These notes report only estimates from a machine-learned model of what the named methods would give, not calculations or measurements. Some random noise has been added.

Going by ML-estimated HSE06, the neutral-pair binding energy (positive when the pair is more stable than its separate neutral parts) for substitutional Co on the Ga site and substitutional Nb on the Zn site side by side in InGaZnO4 should be 1.15 eV.
With the ML-estimated HSE06 functional, the complex binding energy (sum of the two neutral formation energies minus that of the neutral pair) for an interstitial Mo atom directly beside one Al atom in an interstitial position in CeO2 (Fm-3m) works out to -0.1 eV.
Entry for Si substituting for As as a nearest neighbour of the Al_i defect in zinc-blende AlAs: ML-estimated HSE06 binding energy (cost of moving the two defects far apart, all species neutral) = 2.2 eV.
For the Sr(001)/Ti-ended Ti5Si3(0001) (Mn5Si3 structure) interface with 9.1 S atoms per square nanometre (remark: not checked against measurements), the relaxed adhesion energy (work per area to split the interface, minimized over which surface keeps the impurity) expected from ML-estimated r2SCAN is about 0.92 J/m².
Entry for the Be(0001)/B-ended TaB2(0001) (aluminium diboride structure) interface after the addition of 0.15 ML of H (remark: this method has passed no lab check, and failed one on pairs that react): ML-estimated r2SCAN+rVV10 work of separation (relaxed, with the impurity staying on whichever surface gives the lower energy) = 1.8 J/m².
The short answer is that the ML-estimated HSE06 neutral-state binding energy for the Zr_i defect in the first coordination shell of an interstitial Li atom in β-Si3N4 is 0.83 eV.
The ML-estimated r2SCAN data give the separation energy per unit area (after relaxation, impurity kept on the side that minimizes the energy) for an interface holding F at 3.8 atoms per nm² between Bi(0001) and MnP-type NiSi(011) (remark: not checked against measurements) as 0.07 J/m².
